Machine-learning estimates, not calculations

* film of Ni (001) on Mo2N (100): ML-r2SCAN+rVV10 (remark: this method has passed no lab check, and failed one on pairs that react) W_sep 3.9 J/m^2